Machine-learning estimates, not calculations

ML-predicted r2SCAN+rVV10 gives HfO2(011) (Pbca)/La4Ti3O12(0001) a work of separation of 1.7 J/m².
ML-predicted r2SCAN+rVV10 predicts that Cr2AlC(10-10)/Fe3Al(110) has a work of separation of 3.6 J/m².
ML-predicted r2SCAN+rVV10 predicts that R-3m RbErO2(10-14) on P63mc MgTe(10-10) has a work of separation of 0.8 J/m².
ML-predicted r2SCAN+rVV10 gives C2/m NbTe2(20-1) on Pm-3m VTc(110) a work of separation of 2 J/m².
ML-predicted r2SCAN+rVV10 predicts that Cu3PSe4(110)/Cu3AsS4(110) has a work of separation of 0.7 J/m².
ML-predicted r2SCAN+rVV10 predicts that HfH2(101)/TiIr3(100) has a work of separation of 4.5 J/m².
ML-predicted r2SCAN+rVV10 gives Pm-3m YPt3(100) on Pnma Ru4Si3(001) a work of separation of 3.9 J/m².
ML-predicted r2SCAN+rVV10 predicts that I4/mmm TiAl3(112) on Pnma BaBr2(001) (remark: this method failed a lab check: work of separation) has a work of separation of 0.5 J/m².
ML-predicted r2SCAN+rVV10 gives Al3Sc(111) on a quartz-type SiO2(0001) substrate (remark: this method failed a lab check: a work of adhesion's change between two substrates) a work of separation of 0.3 J/m².
ML-predicted r2SCAN+rVV10 gives TiAl(001)/BaF2(111) (remark: this method failed a lab check: work of separation) a work of separation of 0.7 J/m².
ML-predicted r2SCAN+rVV10 gives LaCu2(0001)/YSi(010) a work of separation of 2.5 J/m².
ML-predicted r2SCAN+rVV10 predicts that Cu2GeTe3(010)/ZnSb2O6(101) (remark: this method failed a lab check: work of separation) has a work of separation of 0.6 J/m².
ML-predicted r2SCAN+rVV10 predicts that Nb5Te4(110)/Nb5Ge3(211) has a work of separation of 1.6 J/m².
ML-predicted r2SCAN+rVV10 gives Ba3SnO(110)/GdAlO3(100) (remark: this method failed a lab check: work of separation) a work of separation of 0.7 J/m².
ML-predicted r2SCAN+rVV10 gives t-ZrO2(100)/Sr3P2O8(0001) a work of separation of 1 J/m².
ML-predicted r2SCAN+rVV10 gives Cu(110)/NiAl(110) a work of separation of 3.1 J/m².
ML-predicted r2SCAN+rVV10 predicts that HfGe2(010)/Ag(111) has a work of separation of 2.2 J/m².
ML-predicted r2SCAN+rVV10 predicts that cubic GeTe(111)/TbAsO4(100) has a work of separation of 0.4 J/m².
ML-predicted r2SCAN+rVV10 predicts that NbRu(110)/cubic TaN(100) has a work of separation of 3.5 J/m².
ML-predicted r2SCAN+rVV10 gives V2AlC(0001)/Ho(10-10) a work of separation of 3.6 J/m².
ML-predicted r2SCAN+rVV10 gives PaN(111)/VB(010) a work of separation of 4.3 J/m².
ML-predicted r2SCAN+rVV10 gives PdTe(0001)/Pr2O2S(0001) (remark: this method failed a lab check: work of separation) a work of separation of 1 J/m².
ML-predicted r2SCAN+rVV10 predicts that NbTe2(20-1)/Ti3Al(0001) has a work of separation of 1.8 J/m².
ML-predicted r2SCAN+rVV10 predicts that P4/mmm FeNi(100) on P3121 GeO2(10-11) (remark: this method failed a lab check: work of separation) has a work of separation of 2.4 J/m².
ML-predicted r2SCAN+rVV10 predicts that Mg(0001)/Pt3Si(110) has a work of separation of 3.3 J/m².
ML-predicted r2SCAN+rVV10 gives Pt3Si(10-1)/Zr(0001) a work of separation of 5 J/m².
ML-predicted r2SCAN+rVV10 predicts that RuO2(110)/WB(001) has a work of separation of 2.3 J/m².
ML-predicted r2SCAN+rVV10 gives NbRh3(110)/Co2AlSi2(01-11) a work of separation of 4.6 J/m².
ML-predicted r2SCAN+rVV10 predicts that I4/mcm Mo5Si3(110) on P63/mmc Zr(0001) has a work of separation of 4.1 J/m².
ML-predicted r2SCAN+rVV10 gives Ti2GaC(0001)/Ba4As2O(101) (remark: this method failed a lab check: work of separation) a work of separation of 1.5 J/m².
ML-predicted r2SCAN+rVV10 predicts that YGe(010)/Pd3Te2(110) has a work of separation of 2.4 J/m².
ML-predicted r2SCAN+rVV10 gives Pnnm InS(101) on I-42d MgGeAs2(100) a work of separation of 0.8 J/m².